Estimated by a model fitted to DFT

ML-estimated r2SCAN+rVV10 gives P63/mmc Re(0001) on F-43m AlP(110) (remark: this method failed a lab check: work of separation) an ideal work of separation (W_sep) of 2.83 J/m^2.
ML-estimated r2SCAN+rVV10 gives cubic TaC(100) on a spinel ZnAl2S4(100) substrate (remark: this method failed a lab check: work of separation) an ideal work of separation (W_sep) of 0.82 J/m^2.
ML-estimated r2SCAN+rVV10 predicts that tetragonal Ti5Se4(110) on a tetragonal Sr3Ti2O7(001) substrate (remark: this method failed a lab check: work of separation) has an ideal work of separation (W_sep) of 0.83 J/m^2.
ML-estimated r2SCAN+rVV10 gives cubic Fe(100) on a tetragonal Ni2B(211) substrate an ideal work of separation (W_sep) of 4.09 J/m^2.